These notes report only estimates from a machine-learned model of what the named methods would give, not calculations or measurements. Some random noise has been added.

In the ML-HSE06 description of an interstitial Cl atom next to an interstitial Fe atom in α-quartz germanium dioxide, the association energy for neutral defects (positive if bound) is about 4.3 eV.
Our ML-HSE06 estimate of the binding energy Eb (neutral pair from neutral constituents, positive if bound) for F on N's site next to interstitial vanadium in h-BN (P63/mmc) is 3.0 eV.
With the ML-HSE06 functional, the binding energy (positive if they attract) (between neutral defects) for a Hf dopant on a B site neighboring a B vacancy (Hf_B–V_B) in c-BN works out to 5.8 eV.
In the case of a nitrogen–platinum defect pair (N(Te)–Pt(i)) in zinc telluride (F-43m, no. 216), the pair binding energy (neutral defects, > 0 is attractive) from ML-HSE06 is 2.0 eV.
If ML-HSE06 is used for a Li substitutional on Sc complexed with interstitial Ta in C-type scandium oxide, the resulting complex binding energy for neutral pair from neutral constituents (positive if bound) is about 7.3 eV.
ML-HSE06 puts the binding energy (drop in energy from two distant neutral defects to one neutral pair) for the nearest-neighbour pair of an extra Al atom on the monolayer and substitutional Br on the Se site in MoSe₂ monolayer at 2.65 eV.
Evaluating the binding energy (positive if they attract) (between neutral defects) for an Au–Cr defect pair (Au<sub>Ga</sub>–Cr<sub>i</sub>) in CuAu-type As<sub>2</sub>GaIn (an ordered alloy) with ML-HSE06 gives 1.7 eV.
Going by ML-HSE06, the defect binding energy (pair and separate parts all uncharged, positive means bound) for an extra F atom on the monolayer and a single S vacancy on neighbouring sites in WS₂ monolayer should be about 3.9 eV.
For a chlorine–vacancy defect pair (Clᵢ–V_Al) in AlAs, the pairing energy (isolated defects minus complex) for neutral defects at the ML-HSE06 level of theory is 2.79 eV.
Within the ML-HSE06 approximation, the pairing energy (neutral pair from neutral constituents, isolated defects minus complex) for interstitial tungsten adjacent to a selenium-on-arsenic substitution in cubic BAs takes the value 0.6 eV.
In the ML-HSE06 description of a P-on-O substitution adjacent to Cl in an interstitial position in C-type scandium oxide, the complex binding energy for neutral pair from neutral constituents (isolated defects minus complex) is 1.5 eV.
According to ML-HSE06, the binding energy (positive if they attract) (between neutral defects) for N on O's site next to interstitial S in ZrSiO4 (I41/amd) equals 1.6 eV.
The ML-HSE06 number for the E_bind for neutral pair from neutral constituents (isolated defects minus complex) of a Br_N-Re_B pair in h-boron nitride (P6_3/mmc) is 5.77 eV.
For the binding energy Eb for neutral defects (positive = bound) of the P_O-Pt_Si associate in hafnium silicate (HfSiO4) (#141), ML-HSE06 yields 4.2 eV.
Estimated neutral complex binding energy for MoTe₂ monolayer with one Na atom adsorbed on the sheet sitting right next to an added B atom on top of the layer (ML-HSE06): about 1.5 eV.
[ML-HSE06] The binding energy (positive if they attract) (between neutral defects) for the beryllium–lithium complex (Be$_\text{Si}$–Li$_\text{i}$) in β-silicon nitride (P6$_3$/m) is 5.1 eV.
